Estimates for ideal, clean interfaces

Within ML-predicted r2SCAN+rVV10, P63/mmc Co(10-10) on Im-3m W(100) is found to have a work of separation of 4.73 J/m^2.
a film of P6_3/mmc Dy(10-10) on R-3m NaTmS2(10-14) was studied in ML-predicted r2SCAN+rVV10 (remark: this method failed a lab check: work of separation), where its work of separation equals 1.43 J/m^2.
Within ML-predicted r2SCAN+rVV10, a film of Cmcm TiSi2(010) on Fm-3m TaC(100) is found to have a work of separation of 2.66 J/m^2.
a film of Fm-3m SnTe(110) on P2_1/c TlAsS2(001) was studied in ML-predicted r2SCAN+rVV10, where its work of separation equals 0.34 J/m^2.
Within ML-predicted r2SCAN+rVV10, F-43m BAs(110) on C2/m MgV2O6(001) is found to have a work of separation of 1.31 J/m^2.
Within ML-predicted r2SCAN+rVV10, a film of Fm-3m Pd(100) on P4/mmm TiAl(001) is found to have a work of separation of 6.18 J/m^2.
Within ML-predicted r2SCAN+rVV10, a film of P4/mmm TiAl(110) on Fm-3m Mg2Sn(110) (remark: this method failed a lab check: work of separation) is found to have a work of separation of 1.62 J/m^2.
Within ML-predicted r2SCAN+rVV10, a film of Ibam V6Si5(110) on I4/mmm Sr4As2O(101) (remark: this method failed a lab check: work of separation) is found to have a work of separation of 1.68 J/m^2.
Within ML-predicted r2SCAN+rVV10, Ni(111) on TiSi-ended Ti5Si3(10−11) (Mn5Si3 structure) (remark: this method has passed no lab check, and failed one on pairs that react) is found to have a work of separation of 4.01 J/m^2.
Within ML-predicted r2SCAN+rVV10, a film of Fm-3m LaMg3(111) on Pm-3m PrCd(111) is found to have a work of separation of 2.11 J/m^2.
Within ML-predicted r2SCAN+rVV10, a film of P4/mbm YB4(100) on P6/mmm ThNi2(10-11) is found to have a work of separation of 2.67 J/m^2.
Within ML-predicted r2SCAN+rVV10, a film of Pm-3m ZrRh3(110) on Pn-3m Ag2O(110) (remark: this method failed a lab check: work of separation) is found to have a work of separation of 4.31 J/m^2.
a film of I4/m Nb5Te4(100) on I4_1/amd TiO2(101) was studied in ML-predicted r2SCAN+rVV10 (remark: this method failed a lab check: work of separation), where its work of separation equals 0.61 J/m^2.
a film of F-43m YNiSb(110) on Pa-3 MgSe2(100) was studied in ML-predicted r2SCAN+rVV10, where its work of separation equals 1.56 J/m^2.
P4/mmm MnPt(110) on P63/mmc MnBi(10-10) was studied in ML-predicted r2SCAN+rVV10, where its work of separation equals 1.96 J/m^2.
R-3c GaF3(0001) on Pnna SnWO4(010) was studied in ML-predicted r2SCAN+rVV10, where its work of separation equals 0.84 J/m^2.